Surrogate-model predictions

Formula & Case & Theory & Remark & E(0/-2) − E_VBM [eV] \\
\hline
θ-Al2O3 & Lu on Al's site next to Sb on Al's site & estimated HSE06 & shallow levels aren't counted & 6.08 \\